Machine-learning estimates, not calculations

P6/mmm YbSi2(10-11) on I-42d ZnSiAs2(110) was studied in ML-r2SCAN+rVV10 (remark: this method failed a lab check: work of separation), where its work of interfacial separation equals 1.31 J/m^2. Within ML-r2SCAN+rVV10, a tin dioxide (110)/magnesium titanate (01-12) stack is found to have a work of interfacial separation of 1.14 J/m^2. a VIr₃(111)/LaRh₂(111) stack was studied in ML-r2SCAN+rVV10, where its work of interfacial separation equals 3.66 J/m^2. Within ML-r2SCAN+rVV10, tantalum nitride (001) (rock salt type) with an aluminum(001) overlayer (remark: this method has passed no lab check, and failed one on pairs that react) is found to have a work of separation (WoS) of 2.13 J/m^2. Within ML-r2SCAN+rVV10, a tantalum nitride (10-11) (P-6m2)/aluminum diboride (10-11) stack is found to have a work of interfacial separation of 3.43 J/m^2. Within ML-r2SCAN+rVV10, Pm-3m Ba3SnO(100) on Fm-3m Au(111) is found to have a work of interfacial separation of 1.93 J/m^2. Within ML-r2SCAN+rVV10, an aluminum(100)/zinc indium telluride (001) stack (remark: this method failed a lab check: work of separation) is found to have a work of interfacial separation of 0.75 J/m^2. Within ML-r2SCAN+rVV10, an iridium trifluoride (01-12)/gallium fluoride (01-12) stack is found to have a work of interfacial separation of 2.19 J/m^2. Within ML-r2SCAN+rVV10, an indium phosphide (110)/rhombohedral alumina(0001) stack is found to have a work of interfacial separation of 0.8 J/m^2. Within ML-r2SCAN+rVV10, a hafnium digermanide (021)/dinickel silicide (101) stack is found to have a work of interfacial separation of 2.91 J/m^2. a Pd₃Te₂(110)/hexagonal yttrium disilicide (11-20) stack was studied in ML-r2SCAN+rVV10, where its work of interfacial separation equals 2.14 J/m^2. Pm-3m AuZn(111) on Fm-3m TiC(100) was studied in ML-r2SCAN+rVV10, where its work of interfacial separation equals 2.02 J/m^2. Within ML-r2SCAN+rVV10, a barium orthoplumbate (110)/zinc hexafluorostannate (01-12) stack is found to have a work of interfacial separation of 0.98 J/m^2. a platinum silicide (101)/calcium zirconate (100) stack was studied in ML-r2SCAN+rVV10 (remark: this method failed a lab check: work of separation), where its work of interfacial separation equals 1.37 J/m^2. a cobalt aluminide (110)/Ca₃Ti₂O₇(100) stack was studied in ML-r2SCAN+rVV10 (remark: this method failed a lab check: work of separation), where its work of interfacial separation equals 0.96 J/m^2. a neodymium gallate (110)/scandium chloride (0001) stack was studied in ML-r2SCAN+rVV10, where its work of interfacial separation equals 0.37 J/m^2. Within ML-r2SCAN+rVV10, a tantalum dioxide (100)/Pd₂₀Te₇(11-20) stack is found to have a work of interfacial separation of 0.73 J/m^2. Im-3m Nb(100) on Fddd Ag2SO4(011) was studied in ML-r2SCAN+rVV10 (remark: this method failed a lab check: work of separation), where its work of interfacial separation equals 2.65 J/m^2. Within ML-r2SCAN+rVV10, a vanadium phosphide (10-10)/strontium selenide (100) stack (remark: this method failed a lab check: work of separation) is found to have a work of interfacial separation of 0.42 J/m^2. a germanium(110)/Sr₃SiO(100) stack was studied in ML-r2SCAN+rVV10, where its work of interfacial separation equals 1.76 J/m^2. Immm RbO(011) on P-3m1 La2O3(0001) was studied in ML-r2SCAN+rVV10, where its work of interfacial separation equals 0.26 J/m^2. Within ML-r2SCAN+rVV10, a rubidium oxide (111)/KSmS₂(0001) stack is found to have a work of interfacial separation of 0.59 J/m^2. Within ML-r2SCAN+rVV10, a ScAl₃C₃(0001)/CaPdF₆(01-12) stack is found to have a work of interfacial separation of 4.14 J/m^2. Within ML-r2SCAN+rVV10, a ScPt(110)/Y₃Ge₅(001) stack is found to have a work of interfacial separation of 2.17 J/m^2. Fm-3m Al(100) on I4/mcm KInTe2(110) was studied in ML-r2SCAN+rVV10 (remark: this method failed a lab check: work of separation), where its work of interfacial separation equals 0.67 J/m^2. tantalum nitride (001) (rock salt type) with a silver(001) overlayer was studied in ML-r2SCAN+rVV10 (remark: this method has passed no lab check, and failed one on pairs that react), where its work of separation (WoS) equals 1.75 J/m^2. Within ML-r2SCAN+rVV10, a PtCoO₂(01-12)/ditungsten carbide (101) stack is found to have a work of interfacial separation of 3.27 J/m^2. a Ti₂GaC(0001)/potassium bismuthide (0001) stack was studied in ML-r2SCAN+rVV10 (remark: this method failed a lab check: work of separation), where its work of interfacial separation equals 0.79 J/m^2. a TiAlN₂(001) [rock salt (100)]/cadmium cyanamide (01-12) stack was studied in ML-r2SCAN+rVV10 (remark: this method failed a lab check: work of separation), where its work of interfacial separation equals 1.43 J/m^2. Within ML-r2SCAN+rVV10, a LaZn(111)/BaMg₂P₂(0001) stack (remark: this method failed a lab check: work of separation) is found to have a work of interfacial separation of 1.35 J/m^2. a platinum monogermanide (001)/lanthanum monoselenide (100) stack was studied in ML-r2SCAN+rVV10, where its work of interfacial separation equals 1.73 J/m^2. Within ML-r2SCAN+rVV10, a TaNi₂(001)/Zr₃Al₃C₅(0001) stack is found to have a work of interfacial separation of 3.42 J/m^2.